Surrogate-model predictions

baddeleyite-type HfO2, pair made of arsenic at the oxygen position and cadmium at the hafnium position | ML-estimated HSE06 | E_b for As_O (q = +5) + Cd_Hf (q = 0) -> (As_O–Cd_Hf) (q = +5) (> 0 is attractive) 3.47 eV